Machine-learning estimates, not calculations

Formula, Method, Remark, Interface separation energy [J/m^2]
BaNbO3(100)/hexagonal CuAlO2(10-10) stack, ML-r²SCAN+rVV10, this method failed a lab check: work of separation, 1.04